Machine-learning estimates, not calculations

Hf0.5Zr0.5O2 in hafnia's polar orthorhombic form, with Hf and Zr in alternate (001) planes, one Te atom in place of a host O atom adjacent to a single Zr vacancy by ML-HSE06 -> binding energy (positive if they attract) (Fermi level at the host's own trapped hole's level) 5.79 eV
diamond cubic Si [Fd-3m], Pd on Si's site next to interstitial vanadium (V, which isn't a vacancy) by estimated HSE -> pairing energy (positive means attraction) for Pd_Si^- + vanadium_i^+ → (Pd_Si–vanadium_i)^0 1.47 eV
zinc-blende GaP, As-on-Ga substitution paired with a single W atom replacing Ga at nearest-neighbour distance by estimated HSE06 -> binding energy in the neutral charge state 0.33 eV
4H-SiC, As_Si substitutional defect paired with the Mg_C substitutional defect at nearest-neighbour distance by surrogate HSE06 -> complex binding energy, As_Si(+1) + Mg_C(+1) → As_Si–Mg_C(+2) 0.51 eV
baddeleyite-type HfO2, interstitial Cu atom with Nb on the Hf sublattice as its nearest neighbour by ML-predicted HSE06 -> binding energy evaluated at the conduction band's bottom 0.2 eV
wurtzite AlN [P63mc], first-neighbour pair formed by Al at an interstitial site and the La_Al substitutional defect by surrogate HSE06 -> complex binding energy, La_Al(0) + Al_i(+1) → La_Al–Al_i(+1) 0.56 eV
α-Al2O3, interstitial C directly beside the H_i defect by estimated HSE06 -> neutral complex dissociation energy 3.13 eV
wurtzite GaN [P63mc], In on Ga's site next to Sr on Ga's site by surrogate HSE06 -> binding energy (positive if they attract) (In_Ga(0) + Sr_Ga(+1) → In_Ga–Sr_Ga(+1)) 0.01 eV
wurtzite ZnO, complex of C at a site normally held by Zn and a single Ti atom replacing Zn at nearest-neighbour separation by surrogate HSE06 -> binding energy (positive if they attract) (C_Zn(0) + Ti_Zn(+2) → C_Zn–Ti_Zn(+2)) 0.74 eV
wurtzite BeO [P63mc], As on O's site next to I on O's site by ML-predicted HSE06 -> binding energy (attraction positive) for As_O(-1) + I_O(-1) → As_O–I_O(-2) 0.39 eV
Cu2O [Pn-3m], F on O's site next to In on Cu's site by ML-estimated HSE06 -> fixed-charge binding energy for F_O(-1) + In_Cu(+1) → F_O–In_Cu(0) 1.13 eV
h-BN, C on B's site next to Si on N's site by ML-HSE06 -> complex binding energy, C_B(+1) + Si_N(-1) → C_B–Si_N(0) 3.06 eV
β-Ga2O3, Fe_Ga-Cr_i pair by ML-estimated HSE06 -> pair binding energy for a Fermi level at mid-gap 0.11 eV
rhombohedral perovskite LaAlO3, N occupying one O site paired with Ta at a site normally held by La at nearest-neighbour distance by estimated HSE06 -> binding energy at E_F = the valence band's top -0.43 eV
diamond, single N atom replacing C in the first coordination shell of Ba at a site normally held by C by ML-estimated HSE06 -> energy released by the reaction Ba_C(+1) + N_C(+1) → Ba_C–N_C(+2) 2.22 eV
SiGe, ordered as zinc blende (the real alloy is random), Na interstitial as a nearest neighbour of the B_Ge substitutional defect by estimated HSE06 -> neutral binding energy 1.38 eV
β-Si3N4, O atom at an interstitial site beside substitutional In on the Si sublattice by ML-HSE06 -> energy lowering upon pairing, In_Si(0) + O_i(+1) → In_Si–O_i(+1) 0.79 eV
monoclinic ZrO2, Al in place of one Zr atom next to a C interstitial by surrogate HSE06 -> association energy for Al_Zr(-1) + C_i(+1) → Al_Zr–C_i(0) 1.51 eV
hafnon (HfSiO4), V_O defect next to Be on the Hf sublattice by surrogate HSE06 -> pair binding energy for a Fermi level at mid-gap 2.34 eV
molybdenite (MoS2) [P63/mmc], single F atom replacing S paired with an extra Ni atom between lattice sites at nearest-neighbour distance by ML-HSE06 -> stabilization energy of the pair in F_S(0) + Ni_i(+1) → F_S–Ni_i(+1) 0.35 eV
ZB InP, Li interstitial adjacent to Li occupying one In site by ML-HSE06 -> defect-pair binding energy for Li_In(-2) + Li_i(+1) → Li_In–Li_i(-1) 0.99 eV
tetragonal SnO, In on Sn's site next to La on Sn's site by estimated HSE06 -> binding energy (positive if they attract) (In_Sn(-1) + La_Sn(+1) → In_Sn–La_Sn(0)) 0.28 eV
bulk 2H-WSe2, B on W's site next to Ga on W's site by surrogate HSE06 -> association energy for B_W(-1) + Ga_W(-2) → B_W–Ga_W(-3) -0.33 eV
germanium, interstitial Cu next to interstitial Ni by surrogate HSE06 -> binding energy with pair and constituents neutral 0.11 eV
alpha-quartz SiO2 [P3221], Li_i-Li_i pair by ML-HSE06 -> pair binding energy at total charge 0 2.42 eV
InGaZnO4 [P2/m], Mg at a site normally held by Ga and substitutional Zr on the In site on neighbouring sites, an ordered alloy by estimated HSE06 -> reaction energy gain for Mg_Ga(-1) + Zr_In(+1) → Mg_Ga–Zr_In(0) 0.4 eV
hexagonal La2O3, nearest-neighbor pair of interstitial Cr and Zr replacing a La atom by estimated HSE06 -> defect-pair binding energy for Zr_La(+1) + Cr_i(0) → Zr_La–Cr_i(+1) 0.61 eV
bixbyite In2O3 [Ia-3], one O atom in an interstitial position and substitutional S on the O site side by side by estimated HSE06 -> neutral complex dissociation energy 0.95 eV
C-type Y2O3, nearest-neighbour configuration of a vacancy on the O sublattice and the Mg-on-Y substitution by estimated HSE06 -> complex binding energy for total charge +1 1.3 eV